## BaHfAl (I4/mmm)
ML-r2SCAN results
rms electron group velocity at EF: 3.42 ×10⁵ m/s

## tetragonal La2Ir4Sb3P (No. 115)
ML-r2SCAN results
rms electron group velocity at EF: 3.92 ×10⁵ m/s

## orthorhombic Sr3Fe3Ga2 (No. 63)
ML-r2SCAN results
rms electron group velocity at EF: 2.27 ×10⁵ m/s

## hexagonal LaAu5 (No. 191)
ML-r2SCAN results
rms electron group velocity at EF: 6.65 ×10⁵ m/s